# Properties predicted by machine learning for possibly hypothetical materials

- PtLi$_{2}$K$_{3}$F$_{9}$ [P-3m1]: ML-r²SCAN mean atomic volume 12.7 Å³/atom
- Ni$_{7}$MgY$_{2}$ [P-4m2]: ML-r²SCAN volume-normalized absorption cross section of a small nanosphere in water (700–1350 nm) 4.29 μm²/μm³
- Ag$_{3}$La$_{4}$Ca$_{4}$LiO$_{12}$ [Pnnm]: ML-r2SCAN+rVV10 and r2SCAN Fröhlich electron-phonon coupling parameter for holes 4.3
- HfMg$_{2}$O$_{4}$ [P2$_{1}$2$_{1}$2], at a temperature of 300 K: ML-r²SCAN median mean free path of heat-carrying phonons 76 nm
- Pt$_{3}$Sc [R-3m]: ML-r²SCAN density 16.1 g/cc
- Hf2Rh5PtB [Cm]: ML-r²SCAN density 13.9 g/cc
- IrBiTi$_{6}$S$_{12}$ [Cmmm]: ML-r²SCAN Fermi velocity v$_{F}$ (rms) 2.41 ×10⁵ m/s
- Tl6MgI8 [Fm-3m]: ML-HSE06 estimated lowest direct bandgap including spin-orbit interaction 2.36 eV
- C2/m MgV$_{2}$O$_{6}$(001)/I-42d SiO$_{2}$(110) interface: ML-r2SCAN+rVV10 shortest interatomic distance across the interface 1.66 Å
- ZnCoGd$_{2}$P$_{2}$O$_{2}$ [P-4m2]: ML-r2SCAN shifted to the HSE06 gap n$_{o}$(589 nm) 3.62
- Rh$_{4}$Ag$_{12}$Ni$_{4}$Sc$_{3}$Ca [P-3m1]: ML-r²SCAN DOS at the Fermi level 0.476 per eV per atom
- K3ReO5 [Cmcm]: ML-r2SCAN shifted to the HSE06 gap long-wavelength Δn 0.071